Estimates for ideal, clean interfaces

{"compound": "P63/mmc Zr(0001)/Pm-3m CsPbCl3(100) interface", "method": "ML-estimated r2SCAN+rVV10", "remark": "this method failed a lab check: work of separation", "work per unit area to separate the interface into two free surfaces [J/m²]": 2}
{"compound": "Pnma NiGe(001)/Pm-3m TbHg(100) interface", "method": "ML-estimated r2SCAN+rVV10", "work per unit area to separate the interface into two free surfaces [J/m²]": 3.1}
{"compound": "P-3m1 MgBe2N2(0001)/F-43m BeTe(111)B interface", "method": "ML-estimated r2SCAN+rVV10", "work per unit area to separate the interface into two free surfaces [J/m²]": 0.8}
{"compound": "R-3m Ca2PI(0001)/P213 FeSi(100) interface", "method": "ML-estimated r2SCAN+rVV10", "work per unit area to separate the interface into two free surfaces [J/m²]": 0.5}